Estimates from a network trained on simulations for materials that may not exist.

compound  functional  free energy of segregation to grain boundaries [eV]
solid solution of technetium in gold at a temperature of 600 K  ML-r²SCAN  -0.10
Ba in Mo at 700 K  ML-r²SCAN  -2.53
solid solution of lanthanum in aluminum at a temperature of 700 K  ML-r²SCAN  -1.80
solid solution of oxygen in aluminum at a temperature of 800 K  ML-r²SCAN  -0.30
O in W at 450 K  ML-r²SCAN  -3.15
solid solution of technetium in silver at a temperature of 450 K  ML-r²SCAN  -0.04
solid solution of ruthenium in molybdenum at a temperature of 750 K  ML-r²SCAN  -0.93
solid solution of indium in silver at a temperature of 450 K  ML-r²SCAN  -0.14